Estimates, from a fitted model

For each compound: ML-estimated enthalpy of formation from the elements [eV/atom]; ML-estimated thermal conductivity [W/(m K)]; ML-estimated melting temperature [K]; ML-estimated average volume per atom [Å^3]
Sn3Mn5 | -0.11, 6.3, 1200, 17.61
BaSeS3 | -1.1, 0.91, 940, 27.2
Al3V5 | -0.24, 11.9, 1700, 14.37
NiSiF6 | -3.0, 4.68, 990, 11.08
Rb2CeBr6 | -2.0, 0.68, 860, 36.1
MgHClO | -2.1, 4.41, 960, 12.86
LiF3 | -1.5, 2.83, 350, 10.80
Mn0.97Cr0.03O1.968 (#136) | -1.8, 16.4, 1800, 9.45